The following values are all machine-learning estimates of the named functional's results, rather than calculations or measurements. Some random noise has been added.

For a system consisting of a single Na atom replacing Si directly beside Nb at an interstitial site in SiGe (F-43m) (remark: all defects neutral), the ML-predicted HSE06 pair binding energy is 2.4 eV.
The ML-predicted r2SCAN result for the interfacial dopant segregation energy of the CuTe/Si(110) heterointerface hosting interstitial S (remark: an idealized interface) is about -2.7 eV.
The ML-predicted r2SCAN data give the energy of segregation (dopant at the optimal interface site minus dopant in the semiconductor) for one As atom in place of a host Ge atom at the buried interface of C49-TiSi2-covered Ge(111) (remark: an idealized interface) as -1.7 eV.
In ML-predicted HSE06, the binding energy (energy released when two neutral defects form a neutral pair) associated with the Mg-on-Si substitution paired with a monovacancy at nearest-neighbour distance in silicon is 2.55 eV.
Within ML-predicted HSE06, the pair binding energy (energy of the isolated neutral defects minus that of the neutral pair) for substitutional Mg next to Ba on a host lattice site in germanium comes to 2.18 eV.
The work of separation (relaxed separated slabs minus the joined interface, per unit area, with the impurity on its preferred side) obtained with ML-predicted r2SCAN+rVV10 for a layer of Ce(111) on a substrate of Sr-ended SrHfO3(101) (orthorhombic perovskite structure) with 1.1e15 atoms/cm² of Zr sandwiched between them (remark: this method failed a lab check: a work of adhesion's change between two substrates) is 2.2 J/m2.
The neutral complex binding energy that ML-predicted HSE06 assigns to a single Cr interstitial as a nearest neighbour of the Ga-on-Ge substitution in Ge is about 1.27 eV.
The table lists the ML-predicted HSE06 neutral-pair binding energy for Mo occupying one Si site next to a single Na atom replacing Si in silicon as 1.85 eV.
